Estimates, from a fitted model

For each compound: ML-estimated heat of formation [eV/atom]; ML-estimated volume per atom V₀ [Å³]; ML-estimated melting point [K]; ML-estimated Debye characteristic temperature [K]; ML-estimated bulk modulus B [GPa]
Nb3P5O20: -2.60 13.9 1300 466 60
AlSr: -0.24 32 1100 271 32
BaHgBr3: -1.73 34 760 133 24
OZr2: -2.00 15.8 2400 439 160
FNZr: -2.80 12.4 2100 513 170
Fe3Mo: 0.02 12.3 1700 478 210
AsPdO: -0.79 14.2 1100 298 130
RuBaBr6: -1.20 31 690 137 17
PrFe2: -0.01 17.7 1300 241 80
ZrSe2O8: -1.56 13.4 1000 379 63
ClF3Sr2: -3.91 17.6 1400 338 62
Yb2O5C: -3.04 11.7 1900 403 130
Al3InY: -0.38 21 1300 319 73
MgCe3: -0.09 32 820 147 25
Sm2Te2O7: -2.46 15.1 1500 316 90
TaH5: 0.09 7.3 500 357 57